Estimated by a model fitted to DFT

ML-estimated r2SCAN+rVV10 predicts that P63/mmc AlTi4N3(0001) on F-43m GaP(111)A (remark: this method failed a lab check: work of separation) has a work of interfacial separation of 3.13 J/m2.